Estimates from a network trained on simulations for materials that may not exist (not first-principles results):

compound, functional, remark, formation energy per atom [eV atom⁻¹]
amorphous Te42Se27Ga17Sb14, ML-r²SCAN+D3, a learned potential made the glass, -0.21
amorphous W54Al30Si16 oxide, ML-r2SCAN meta-GGA, a learned potential made the glass, -2.58
amorphous Si58Ta37Ti5 oxide, ML-r2SCAN meta-GGA, a learned potential made the glass, -2.93
amorphous Se49S33As9Ge9, ML-r²SCAN+D3, a learned potential made the glass, -0.02
amorphous SiO2-Sc2O3 (molar ratio 89.5:10.5), ML-r2SCAN meta-GGA, a learned potential made the glass, -3.03
amorphous S9Ge7Si84, ML-r²SCAN+D3, a learned potential made the glass, -0.37
amorphous Se72Si19S9, ML-r²SCAN+D3, a learned potential made the glass, -0.21
amorphous Sb16Se44Te40, ML-r²SCAN+D3, a learned potential made the glass, 0.01
amorphous Si55Y30La15 oxynitride with 17% N, ML-r2SCAN meta-GGA, a learned potential made the glass, -2.99
amorphous Si0.78Sc0.22O1.54N0.23, ML-r2SCAN meta-GGA, a learned potential made the glass, -2.78
amorphous Te43Se29Ga28, ML-r²SCAN+D3, a learned potential made the glass, -0.26
amorphous La76Al14Si10 oxide, ML-r2SCAN meta-GGA, a learned potential made the glass, -3.46
amorphous Ga2O3-TiO2 (molar ratio 63.9:36.1), ML-r2SCAN meta-GGA, a learned potential made the glass, -2.44
amorphous Si79Al15Mg6 oxide, ML-r2SCAN meta-GGA, a learned potential made the glass, -2.94
amorphous Si39Ta36Y25 oxynitride with 28% N, ML-r2SCAN meta-GGA, a learned potential made the glass, -2.56
amorphous Si68Al26Sc6 oxynitride with 13% N, ML-r2SCAN meta-GGA, a learned potential made the glass, -2.71
amorphous As76La16Y8 oxynitride with 16% N, ML-r2SCAN meta-GGA, a learned potential made the glass, -2.05
amorphous Si0.75Al0.21La0.04O1.04N0.56, ML-r2SCAN meta-GGA, a learned potential made the glass, -2.26
amorphous As20Te80, ML-r²SCAN+D3, a learned potential made the glass, 0.12
amorphous As94Y6 oxide, ML-r2SCAN meta-GGA, a learned potential made the glass, -1.88
amorphous Ga2O3-La2O3 (molar ratio 64:36), ML-r2SCAN meta-GGA, a learned potential made the glass, -2.75
amorphous S58Ge24Ga18, ML-r²SCAN+D3, a learned potential made the glass, -0.44
amorphous Se86As14, ML-r²SCAN+D3, a learned potential made the glass, 0.06
amorphous Te63Sb17Se13As7, ML-r²SCAN+D3, a learned potential made the glass, 0.03